Machine-learning estimates.

According to ML-r2SCAN+rVV10, Sc10Sn6Te7PSe2 (space group F-43m) has a B0 of 62 GPa. According to ML-DFT (r2SCAN), rubidium calcium fluorocarbonate (space group P-62m) has a static relative permittivity of 6.8. At the ML-r2SCAN+rVV10 with HSE06 band edges level, Pm-3m CsBr(100) on R-3m LiRhO2(10-14) shows a hole barrier from CsBr into LiRhO2 of -2.01 eV. At the ML-DFT (r2SCAN) level, the crystalline Cr3Ni–Al2O3 interface (remark: a learned potential made the glass) shows an ideal work of separation with unrelaxed surfaces of 2.70 J/m^2. At the ML-HSE06 + SOC level, Al0.0625Ga0.9375As0.1875Sb0.8125/InAs0.0625P0.9375 on InP(001) (remark: this method failed a lab check) shows an electron barrier from Al0.0625Ga0.9375As0.1875Sb0.8125 into InAs0.0625P0.9375 of -0.45 eV. According to ML-DFT (r2SCAN), the Ca2ZnSn (111) surface (space group Fm-3m) has a work function of 2.83 eV. According to ML-DFT (r2SCAN), AgAuO2 (space group C2/m) has a direction-averaged phonon thermal conductivity of the isotopically pure crystal at 300 K from the Boltzmann transport equation with r2SCAN of 10.5 W/mK. According to an ML model of a learned potential, amorphous Si67Ta33 oxynitride with 7% N has a mass density of 3.87 g/cm³. According to ML-hybrid DFT (HSE06), Sr2PbO2S2 (space group C2/m) has an estimated bandgap energy of 2.53 eV. At the ML-DFT (r2SCAN) level, the FeVSn4 (100) surface (space group I422) shows a work function of 4.27 eV. At the ML-DFT (r2SCAN) level, Ta3AsS6 (space group P6_322) shows a B0 of 69 GPa. According to ML-r2SCAN+rVV10, amorphous Sc62Se38 oxide (remark: a learned potential made the glass) has a mass density of 4.08 g/cm³.